Surrogate-model predictions (not simulated directly)

formula & functional & remark & Ec − EF at the interface [eV] \\
\hline
single-layer ZrSe2/TiN(110) & ML-r2SCAN+rVV10 with HSE06 band edges & this method failed a lab check & 0.21 \\